All results below come from a machine-learned surrogate that estimates what the named method would give; none is a calculation or measurement. Some random noise has been added.

The estimated r2SCAN number for the energy of segregation (dopant at the optimal interface site minus dopant in the semiconductor) of an extra H atom between lattice sites at the interface of SiGe(001) with an overlayer of Ti5Si3 (remark: an idealized interface) is -1.25 eV.
The predicted pair stabilization energy (energy saved by combining two neutral defects into a neutral complex) for one F atom in place of a host Mo atom immediately neighbouring an adsorbed Au atom in monolayer MoTe2, using estimated HSE06, is 3.0 eV.
The work of separation after relaxation that estimated r2SCAN assigns to zircon-type HfSiO4(100) covered first with 0.14 ML of Mn and then with Cu(111) (remark: not checked against measurements) is about 0.77 J/m².
Q: What is the estimated r2SCAN segregation energy (energy change on moving the dopant from inside the semiconductor to its most stable interface site) for interstitial Pd sitting between the Ca film and the Si(111) surface (remark: an idealized interface)? A: -2.4 eV.
What does estimated HSE06 give for the binding energy (energy released when two neutral defects form a neutral pair) of the first-neighbour pair formed by interstitial Mo and one P atom in place of a host O atom in BeO (P63mc)? 6.8 eV.
For an interstitial Mn atom directly beside the Ta_Ge substitutional defect in GeO2 (P3121), we find the estimated HSE06 pairing energy (isolated neutral defects minus neutral pair, positive if bound) to be 0.56 eV.
With the estimated HSE06 functional, the binding energy for an extra Co atom between lattice sites and Fe on the Zn sublattice side by side in ZnO (remark: all defects neutral) works out to 1.6 eV.
We consider the nearest-neighbour pair of a single S atom replacing Se and interstitial Ni in zinc-blende ZnSe, for which the estimated HSE06 pairing energy (isolated neutral defects minus neutral pair, positive if bound) is 0.7 eV.
